Properties predicted by machine learning for possibly hypothetical materials

Formula; Symmetry; Theory; Predicted energy gap [eV]
LaAu2Ga2; P4/nmm; ML-DFT-r2SCAN; 0.00
Al2O7Si2; No. 14; ML-r2SCAN+U; 6.01